These calculated values have been blurred a little, so none is exact

Compound, Case, Theory, Remark, Association energy for neutral pair from neutral constituents (isolated defects minus complex) [eV]
baddeleyite (zirconia), Sr(Zr)-F(O) complex, approximate hybrid DFT (HSE06), the host may rearrange around Sr_Zr(0), 4.29